Q: What does ML-r2SCAN give for Li3Sc3TeSe8 (Pmmm)?
A: The mean atomic volume is 22 Å^3/atom.